Provenance: each value below was estimated by a machine-learned model emulating the named method, and none was calculated or measured. Some random noise has been added.

Density functional theory with surrogate HSE06 hybrid DFT puts the pair binding energy (> 0 is attractive) for neutral pair from neutral constituents for Sc on Si's site next to interstitial H in diamond cubic Si (Fd-3m) at 2.1 eV.
The surrogate r2SCAN meta-GGA data give the interface segregation energy (referenced to the dopant inside the semiconductor, negative if the best interface site attracts it) for the S-on-Si substitution sitting between the ScSi film and the SiGe(110) surface (remark: an idealized interface) as -4.0 eV.
At the surrogate HSE06 hybrid DFT level, the binding energy (positive if they attract) (between neutral defects) for the chlorine interstitial next to an oxygen vacancy in magnesium monoxide is 10.79 eV.
Within surrogate HSE06 hybrid DFT, the interstitial binding energy (relative to the existing neutral cluster and a distant neutral interstitial, positive if bound) for interstitial F held at a vacancy whose nearest neighbours include three Ga in elemental silicon comes to 3.0 eV.
